Estimated by a model fitted to DFT

ML-predicted HSE06 run on Si, pair made of Pd at a substitutional site and a Si interstitial finished: binding energy of the complex (positive means attraction) for neutral pair from neutral constituents = 2.47 eV
ML-predicted r2SCAN run on TiO2 (I41/amd), F migration by the vacancy mechanism, anatase, on O's site, paired with a vacancy of O, charge +3 finished: migration barrier = 1.31 eV
ML-estimated HSE06 run on CuAu-type In₀.₅Ga₀.₅As, pair made of a substitutional Li impurity at the Ga site and a substitutional Si impurity at the In site, atomically ordered alloy finished: binding energy of the complex (positive means attraction) for Fermi level at the conduction band minimum = 0.65 eV
ML-HSE06 run on monoclinic HfO₂ (P2₁/c, no. 14), pair made of a substitutional P impurity at the Hf site and interstitial Co (remark: shallow levels aren't counted) finished: E(4+/3+) - E_VBM = 1.31 eV